# Approximate values from a learned model for possibly hypothetical materials (not calculations)

O in Ti at 850 K by ML-r2SCAN -> free energy of segregation to grain boundaries -0.07 eV
nickel monoaluminide (110)/yttrium orthovanadate (100) interface by ML-r²SCAN+rVV10 (remark: this method failed a lab check) -> work of separation 0.75 J/m²
chromium diboride contact to germanium(110) by ML-r2SCAN -> interface energy 1.58 J/m²
crystalline HfTaN2/amorphous hafnium silicate stack, with 2 O/nm² at the interface by ML-r2SCAN (remark: a learned potential made the glass; this method failed a lab check) -> effective work function 5.03 eV
tetragonal Ca2Co3BPd3(1 1 0) (space group P4/mcc) by ML-PBEsol -> surface energy 1.48 J/m²
orthorhombic MgBe2TeSe2(0 6 1) (space group Cmc21) by ML-r²SCAN+rVV10 -> ionization energy 6.18 eV
P6/mmm ZrB2(10-11) on I4/mmm RbAgO(110) by ML-r²SCAN+rVV10 with HSE06 band edges (remark: this method failed a lab check) -> electron barrier 0.55 eV
ML MoSi2N4 in contact with Pt3Sn(111) by ML-r²SCAN+rVV10 -> unrelaxed work of separation 0.47 J/m²
triclinic Sr3CaBi2O9 (space group P-1) by ML-HSE06 -> predicted band gap 2.60 eV
amorphous Ga41In34Zn16Sn9 oxide by ML-r²SCAN+rVV10 (remark: a learned potential made the glass) -> Young's modulus 110 GPa
Pb(111) on Mo-ended MoB2(0001) (rhombohedral MoB2 structure) by ML-r²SCAN+rVV10 (remark: this method failed a lab check) -> work of separation 2.66 J/m²
cubic LaIr3 (space group Pm-3m), Ir_La + La_Ir antisite pair, charge: 0 by ML-r2SCAN -> energy to exchange two nearby atoms 2.75 eV